Please note that all values here are machine-learned estimates of the indicated method's results, not actual calculations or measurements. Some random noise has been added.

This section concerns Pt(111) bonded to rutile-type TiO2(110) with 6.5 atoms of Al per square nanometre in between (remark: this method failed a lab check: a work of adhesion's change between two substrates), whose relaxed work of separation (cost per unit area of detaching the film, with the impurity on the more favourable face) in ML-r2SCAN+rVV10 is about 2.64 J/m2.
ML-r2SCAN+rVV10 interfacial work of separation for Ga(010) in contact with molybdenum disilicide-type WSi2(101) across an interface containing O at a coverage of 1.00 ML (remark: this method has passed no lab check, and failed one on pairs that react): 1.6 J/m2.
With the ML-r2SCAN+rVV10 functional, the film-substrate work of separation (including relaxation, with the impurity remaining on the surface where it is more stable) for the In(101)/C-ended ζ-Fe2N-type W2C(110) interface after the addition of 11.3 atoms/nm² of O (remark: this method has passed no lab check, and failed one on pairs that react) works out to 1.6 J/m².
The table lists the ML-r2SCAN interface segregation energy for the Sn-on-Ge substitution placed at the amorphous Al2Si2O7-on-Ge(001) interface (remark: an idealized interface; a learned potential made the glass) as -0.43 eV.
Note that the ML-r2SCAN solute segregation energy (energy with the dopant at its preferred interface site less that with it in the semiconductor) for an interface between VP4 (relaxed from COD 1536132) and SiGe(001) containing substitutional Mg on the Si site (remark: an idealized interface) is about -1.6 eV.
Applied to an extra Ag atom between lattice sites directly beside one Ag atom in an interstitial position in monoclinic ZrO2, ML-HSE06 gives the defect binding energy (pair and separate parts all uncharged, positive means bound) as about 0.74 eV.
